Predictions of a model fitted to DFT for real and hypothetical materials.

ML-DFT-r2SCAN predicts that TaSn2 on CdTe(110) has an interface energy per unit area of 0.83 J m⁻².

ML-DFT-HSE06 gives the (112) surface of Li4CoSbO6 [C2] (from the bulk band edges) an ionization potential of 7.31 eV.

ML-DFT-r2SCAN gives the (10-1) surface of CuCrSe4 [P21/c] a surface formation energy of 0.40 J m⁻².

ML-r2SCAN+rVV10 with HSE06 band edges gives a TiAlN2(001) [P4/mmm] [rock salt (100)] contact on SrMg2As2(10-11) [P-3m1] (remark: this method failed a lab check) a Schottky barrier to the conduction band of 0.11 eV.

ML-r2SCAN+rVV10 predicts that a-SiCaOx (Si:Ca = 81:19) (remark: a learned potential made the glass) has a modulus of elasticity in tension of 65 GPa.

ML-DFT-r2SCAN gives a-TiAlSiOx (Ti:Al:Si = 83:10:7) (remark: a learned potential made the glass) a static dielectric constant of 24.7.

ML-DFT-r2SCAN predicts that BeTe(110) with an YB12 overlayer has an interface energy per unit area of 1.69 J m⁻².

ML-r2SCAN+rVV10 with HSE06 band edges predicts that RbLaS2(10-11) [R-3m] on top of CuInS2(110) [I-42d] has a valence band offset Ev(film) − Ev(substrate) of -0.91 eV.

ML-DFT-r2SCAN predicts that the ZrO2/BaMg3 interface (remark: a learned potential made the glass) has an unrelaxed interfacial separation energy per unit area of 2.22 J m⁻².

ML-DFT-r2SCAN predicts that Ca4Cd3NiPt4 [I4/mmm] has a predicted Eg of 0.00 eV.

an ML model of a dielectric-dependent hybrid + spin-orbit coupling predicts that the KNbO3/LaAl0.5Ga0.5O3 heterojunction (substrate: BaTiO3(001)) (remark: this method failed a lab check) has a valence band offset Ev(first layer) − Ev(second layer) of 0.02 eV.

ML-DFT-r2SCAN gives Mg–B amorphous alloy (62 at.% Mg and 38 at.% B) (remark: a learned potential made the glass) a per-atom formation energy of 0.02 eV per atom.